Rough figures, taken from calculations and perturbed at random.

Method: approximate PBE0; property: transition level above valence band (+2/+1); structure: the H-vacancy pair (H_i–V_In) in IGZO (P2/m, monoclinic, an ordered alloy) (remark: v_In–H_i(+2) can rearrange into a lower defect; the host may rearrange around v_In–H_i(+2); the host may rearrange around v_In–H_i(+1)); value: 0.3 eV.
Going by approximate DFT-HSE06, the transition level above valence band (+3/+1) for S on O's site next to Sc on Hf's site in monoclinic HfO2 (P21/c) (remark: a level of S_O–Sc_Hf may be missing) should be 2.03 eV.
The approximate DFT-HSE06 value of the transition level above valence band (+3/0) for the Ta-N pair (TaHf–NO) in monoclinic hafnium oxide (P21/c, monoclinic) is 1.3 eV.
Entry for the N-O pair (N_i–O_N) in aluminum nitride (remark: O_N–N_i(-2) has rearranged away from the named sites): approximate DFT-r2SCAN transition level above valence band (0/-2) = 2.79 eV.
For the vacancy-Sr pair (VO–SrZr) in m-zirconia, we find the approximate PBE0 transition level above valence band (-1/-2) to be about 4.97 eV.
Within the approximate DFT-r2SCAN approximation, the transition level above valence band (+2/+1) for the Sr-Nb pair (SrZr–NbZr) in m-zirconia (remark: the host may rearrange around Nb_Zr–Sr_Zr(+2); a lower state of Nb_Zr–Sr_Zr(+2) may be missing; the host may rearrange around Nb_Zr–Sr_Zr(+1)) takes the value 0.0 eV.
As for the Mg-C pair (MgHf–CO) in o-hafnium oxide (Pca21, orthorhombic), the transition level above valence band (+4/+2) with approximate PBE0 comes out at about 2.38 eV.
The value we adopt for the approximate PBE0 transition level above valence band (+4/+2) of the N-Mo pair (NO–MoIn) in cubic indium oxide (remark: the host may rearrange around Mo_In–N_O(+4)) is about 1.0 eV.
For the transition level above valence band (0/-2) of the O-Al pair (ON–AlSi) in β-silicon nitride (remark: the host may rearrange around Al_Si–O_N(-2)), approximate DFT-HSE06 yields about 4.81 eV.
The value we adopt for the approximate DFT-HSE06 transition level above valence band (+2/+1) of the Si-Mg pair (SiAl–MgAl) in rhombohedral lanthanum aluminate is about 0.0 eV.
Within the approximate DFT-HSE06 approximation, the transition level above valence band (0/-2) for a Ca dopant on a Zr site (CaZr) in monoclinic zirconia (P21/c, monoclinic) (remark: the host may rearrange around Ca_Zr(0)) takes the value about 1.31 eV.
Result for the B-Al pair (BSi–AlSi) in zinc-blende silicon carbide, approximate DFT-HSE06 level, transition level above valence band (-1/-2): 1.2 eV.
The entry for the F-F pair (F_i–F_i) in germanium records the approximate DFT-HSE06 transition level above valence band (0/-2) as about 0.81 eV.
Based on approximate PBE0, the transition level above valence band (+1/-1) for the O-Ta pair (O_i–Ta_Hf) in HZO (Pc, monoclinic, an ordered alloy) is estimated at about 2.2 eV.
The approximate PBE0 result for the transition level above valence band (-2/-3) of a vacancy of O next to a vacancy of Y in cubic Y2O3 (Ia-3) is 5.68 eV.
In this work, the transition level above valence band (0/-1) for S vacancy in 2H-MoS2 (P63/mmc) at the approximate DFT-r2SCAN level is about 0.19 eV.
The value we adopt for the approximate DFT-r2SCAN transition level above valence band (-1/-2) of C on O's site next to Ga on Si's site in alpha-quartz SiO2 (P3221) (remark: C_O–Ga_Si can rearrange into a lower defect) is 4.88 eV.
In the approximate DFT-r2SCAN description of the H-Ti pair (H_i–Ti_Hf) in HZO (Pc, monoclinic, an ordered alloy), the transition level above valence band (-2/-3) is about 4.50 eV.
